Neural-network predictions for real and hypothetical materials (not calculations):

| compound | symmetry | case | method | remark | E_vac − E_VBM [eV] |
|---|---|---|---|---|---|
| Sm2Y6Te3O9 | R3 | (10-11) surface | ML-r2SCAN | 4f levels left out | 4.3 |
| orthorhombic perovskite lanthanum chromite(121) surface | - | - | ML-r2SCAN | - | 4.9 |
| tetragonal AcAlO3(100) surface | I4/mcm | - | ML-r2SCAN | - | 6.2 |
| monoclinic LiSrSmMoO6(001) surface | P21 | - | ML-r2SCAN | 4f levels left out | 5.4 |
| tetragonal Ag2BeSiS4(101) surface | I-42m | - | ML-r2SCAN | - | 5.8 |
| Tl2ThSe3 | Pnma | (100) surface | ML-r2SCAN+rVV10 | - | 4.7 |
| monoclinic Sr2GaSiP(100) surface | P21/m | - | ML-r2SCAN | - | 3.1 |
| trigonal CaSi(PO4)2(10-11) surface | P-3 | - | ML-r2SCAN | - | 7.9 |
| monoclinic Ba8As2S5(10-2) surface | P21/c | - | ML-r2SCAN | - | 2.8 |
| orthorhombic sodium zirconate(010) surface | Cmce | - | ML-r2SCAN+rVV10 | - | 4.5 |
| orthorhombic thulium oxide(100) surface | Pnma | - | ML-r2SCAN | 4f levels left out | 6.5 |
| tetragonal NaBaSeBr(102) surface | P4/nmm | - | ML-r2SCAN | - | 4.7 |
| tetragonal GeTm2S4(100) surface | I-42d | - | ML-r2SCAN | 4f levels left out | 5.2 |
| monoclinic K3Ba2PuO6(111) surface | C2/m | - | ML-r2SCAN | - | 2.4 |
| monoclinic YSI(30-2) surface | P21/c | - | ML-r2SCAN+rVV10 | - | 6.4 |
| rhombohedral SnBi2Te4(0001) surface | R-3m | - | ML-r2SCAN+rVV10 | - | 5.3 |
| rhombohedral MgZnS2(10-14) surface | R-3m | - | ML-r2SCAN+rVV10 | - | 5.6 |
| rhombohedral KTmZn3Se3S2(0001) surface | R-3m | - | ML-r2SCAN+rVV10 | 4f levels left out | 2.5 |
| orthorhombic Na2LiMnF5(101) surface | Ima2 | - | ML-r2SCAN+U | - | 4.5 |
| rhombohedral Rb3Rh2I9(11-20) surface | R3m | - | ML-r2SCAN+D4 | - | 5.7 |
| tetragonal Cs6Ba6La2Zr3Sn3S20(001) surface | P4mm | - | ML-r2SCAN+rVV10 | - | 2.0 |
| Rb2ZnSiS4 | Fddd | (001) surface | ML-r2SCAN | - | 4.9 |
| rhombohedral Na4Zn3S5(11-20) surface | R3m | - | ML-r2SCAN | - | 4.7 |
| C30H24N4O2 | Fm-3m | (211) surface | ML-r2SCAN+rVV10 | - | 5.4 |
| monoclinic Ba3ScN3(110) surface | C2/m | - | ML-r2SCAN | - | 1.9 |
| monoclinic Sr2PaP3(11-1) surface | C2/m | - | ML-r2SCAN+rVV10 | - | 3.9 |
| orthorhombic Y2Ti3O7S2(100) surface | Cmc21 | - | ML-r2SCAN | - | 7.0 |
| monoclinic Ba24RhSb5Br30(20-1) surface | C2/m | - | ML-r2SCAN | - | 3.3 |
| orthorhombic CaScGaS4(210) surface | Pnma | - | ML-r2SCAN | - | 6.1 |
| rhombohedral Zn4TeSe3(11-20) surface | R3m | - | ML-r2SCAN | - | 5.6 |
| Ca7Ta3Fe3P3O27 | P21/c | (010) surface | ML-r2SCAN | - | 5.3 |
| orthorhombic nickel aluminate(001) surface | Pmma | - | ML-r2SCAN+U | - | 7.4 |